Estimated by a model fitted to DFT

| Crystal | Space group | Case | Theory | Remark | Result |
|---|---|---|---|---|---|
| 4H-silicon carbide | - | Si_i-Bi_Si | ML-estimated HSE | - | binding energy (positive if they attract) (Bi_Si(+1) + Si_i(+2) → Bi_Si–Si_i(+3)) -1.2 eV |
| HfZrO4 | Pc | As migration by the interstitial mechanism, ordered ferroelectric, charge +3 | estimated r²SCAN | - | migration barrier 1.93 eV |
| cubic zinc selenide | - | N_i-Na_Zn | surrogate HSE | - | binding energy (positive if they attract) (between neutral defects) 1.4 eV |
| cubic yttria | - | Ge_Y-C_O | ML-HSE | - | binding energy (positive if they attract) (C_O(0) + Ge_Y(+1) → C_O–Ge_Y(+1)) 2.68 eV |
| 2H-tungsten diselenide | P63/mmc, #194 | S_Se-Ca_W | ML-predicted HSE | shallow levels aren't counted | transition level above valence band (-1/-2) 0.75 eV |
| monoclinic hafnia | - | Si_Hf-Fe_Hf | ML-estimated HSE | - | binding energy (positive if they attract) (Fe_Hf(+1) + Si_Hf(+1) + h⁺ → Fe_Hf–Si_Hf(+3)) 0.13 eV |
| cubic boron nitride | - | V_N-F_N | ML-HSE | - | binding energy (positive if they attract) (F_N(+2) + v_N(+1) → F_N–v_N(+3)) -1.22 eV |
| bixbyite scandia | - | S_O-Al_Sc | estimated HSE | - | binding energy (positive if they attract) (between neutral defects) 0.96 eV |
| β-gallium(III) oxide | C2/m, #12 | N_O-Al_Ga | estimated HSE | - | binding energy (positive if they attract) (Al_Ga(0) + N_O(+4) + h⁺ → Al_Ga–N_O(+5)) -0.53 eV |
| rutile TiO2 | P42/mnm | Li on Ti's site next to a vacancy of O | ML-estimated HSE | - | binding energy (positive if they attract) (Li_Ti(-1) + v_O(+2) → Li_Ti–v_O(+1)) 0.62 eV |
| zincblende indium phosphide | F-43m, #216 | diffusion of interstitial Ti, neutral charge state | surrogate HSE | - | migration barrier 1.18 eV |
| B3 aluminum arsenide | - | Sb_Al-In_Al | ML-HSE | shallow levels aren't counted | transition level above valence band (+2/+1) 1.05 eV |
| corundum aluminum oxide | R-3c, #167 | diffusion of Al-site Re via Al vacancies, 1+ charge state | ML-predicted HSE | - | migration barrier 3.02 eV |
| ZB gallium arsenide | - | Be_i-F_As | ML-estimated HSE | - | binding energy (positive if they attract) (F_As(0) + Be_i(0) → F_As–Be_i(0)) 2.14 eV |
| monoclinic ZrO2 | P21/c | Ta on Zr's site next to Zn on Zr's site | estimated HSE | - | binding energy (positive if they attract) (Ta_Zr(+1) + Zn_Zr(0) → Ta_Zr–Zn_Zr(+1)) 0.21 eV |
| α-quartz silica | - | Li_i-As_Si | ML-predicted HSE | shallow levels aren't counted | transition level above valence band (+1/0) 2.85 eV |